Estimated by a model fitted to DFT

1. Nb$_5$N$_6$ (0001)/Mg$_3$Sb$_2$ (0001) interface: surrogate r²SCAN+rVV10 (remark: this method failed a lab check: work of separation) work of separation 2.03 J/m2
2. Sr$_3$P$_2$O$_8$ (01-12)/Y$_3$GaO$_6$ (110) interface: surrogate r²SCAN+rVV10 work of separation 1.6 J/m2
3. HfSi$_2$ (010)/MgGeO$_3$ (110) interface: surrogate r²SCAN+rVV10 (remark: this method failed a lab check: work of separation) work of separation 1.37 J/m2
4. MgTe (11-20)/Sr$_2$ZnN$_2$ (001) interface: surrogate r²SCAN+rVV10 work of separation 0.89 J/m2
5. Mo$_3$B$_2$ (100)/PbS (111) interface: surrogate r²SCAN+rVV10 (remark: this method failed a lab check: work of separation) work of separation 1.5 J/m2
6. Mo(110) on NiSi2(110) (fluorite structure): surrogate r²SCAN+rVV10 (remark: this method has passed no lab check, and failed one on pairs that react) work of separation 4.35 J/m2
7. PdTe$_2$ (0001)/Ir$_4$Si$_5$ (100) interface: surrogate r²SCAN+rVV10 work of separation 1.25 J/m2
8. K$_2$O (110)/BaBiO$_3$ (010) interface: surrogate r²SCAN+rVV10 work of separation 0.69 J/m2
9. Sn (110)/TaGe$_2$ (10-11) interface: surrogate r²SCAN+rVV10 work of separation 1.83 J/m2
10. PdSb$_2$ (110)/NdZn (100) interface: surrogate r²SCAN+rVV10 work of separation 2.5 J/m2
11. Pm-3m Ni3Si(100) on Pm-3n Nb3Sn(100): surrogate r²SCAN+rVV10 work of separation 4.5 J/m2
12. V$_2$AlC (0001)/Cr (110) interface: surrogate r²SCAN+rVV10 work of separation 4.82 J/m2
13. AgYTe$_2$ (100)/NaH (100) interface: surrogate r²SCAN+rVV10 work of separation 0.2 J/m2
14. Zr$_2$InN (0001)/FeNi$_3$ (111) interface: surrogate r²SCAN+rVV10 work of separation 4.81 J/m2
15. YbIn (111)/hexagonal La (0001) interface: surrogate r²SCAN+rVV10 work of separation 2.09 J/m2
16. Im-3m W(110) on Fm-3m NaCl(110): surrogate r²SCAN+rVV10 (remark: this method failed a lab check: work of separation) work of separation 0.58 J/m2